Estimates, from a fitted model

# ML-estimated band gap [eV]; ML-estimated thermal conductivity λ [W/(m K)]; ML-estimated melting point T_m [K]
Al2Te2.85S0.15, 1.97 1.39 1200
Cd0.8Ni0.2S, 1.88 2.18 1300
Pb0.87Cd0.13I2, 2.47 0.380 660
GeSe0.63S0.37 (Pnma), 1.32 1.45 880
I3S1.6SbSe0.4Sn2, 1.55 0.471 680
InSb0.04As0.96, 0.36 12.4 1100
Li0.94Cu0.06AuSe2 (P21/c), 0.88 1.17 870
MgCuScS3, 2.12 1.79 1500
RbSc(TeGe3)2, 0.65 3.67 1000
Ba2Sb2O7, 3.83 2.98 1800
In0.15Ga0.85N, 2.77 27.6 2000
Na0.04K0.96Ta2GeSe10, 1.42 0.78 1000
La3Tl2BS9, 2.28 0.69 1200
Li2Cr0.1In1.9SiS6, 3.29 2.05 1200
O3PtSr, 1.76 5.4 1700
RuS0.15O1.85, 1.01 7.0 1600
KSrCS3Br (P-6m2), 3.95 1.02 930
AgGa0.02Al0.98Te2, 2.19 1.15 1100
RbGaSi2Se6, 2.71 0.80 1000
BiFe0.79Ni0.21O3, 2.22 2.46 1300
Zn2Br0.88NF0.12, 3.18 3.33 1300
TbBiAs2O8 (I41/amd), 3.75 2.67 1600
RbGeAsSe, 1.55 1.32 900
Sr2ScTe2PSe4, 1.25 0.74 1200
CaGa2FePSe7, 1.84 1.11 1100
Cr3Sn3Rh4O21, 0.94 7.6 1400
CsBPb5O12, 1.95 1.49 1200
ordered Zn0.5Cd1.5TeCl2, 2.79 0.68 880
Si2SbPbClO6, 3.98 1.38 1200
Na3Ga3Ge7Se20, 2.44 0.82 890
SrBe2P2, 1.65 7.9 1900
Cd1.8Hg0.2P3I, 1.79 1.29 1000